Predictions of a model fitted to DFT for materials that may not exist (not simulated directly):

We ran ML-r²SCAN on Ca5La2O7 (space group I4/mmm, no. 139) and found that its ΔHf is -3.09 eV atom⁻¹. We ran ML-r²SCAN on La3SiS2N3 (space group Fmm2, no. 42) (remark: without LO-TO splitting) and found that its highest-frequency Γ mode without LO–TO splitting is 824 cm-1. When MgCd2GaSnF13 (space group P1, no. 1) is calculated with ML-HSE, the high-frequency relative permittivity is 2.18. We ran ML-r²SCAN on CrPd4Au2 (space group P1, no. 1) and found that its Drude plasma frequency is 3.03 eV. When Ca2OCl2 (space group P21/c) is calculated with ML-r²SCAN, the high-frequency relative permittivity is 3.10. When C2/m NbTe2(10-1) on R-3m Ba2NF(10-14) is calculated with ML-r²SCAN+rVV10 with HSE06 band edges (remark: this method failed a lab check), the ΦBn is 1.23 eV. When Sr3Zn2O5 (space group P21/c) is calculated with ML-DD-r²SCANH with spin-orbit coupling, the predicted energy gap is 4.88 eV. When ordered TlTe0.5S0.5 (space group R-3m, no. 166) is calculated with ML-r²SCAN (remark: without LO-TO splitting), the highest-frequency Γ mode without LO–TO splitting is 191 cm-1.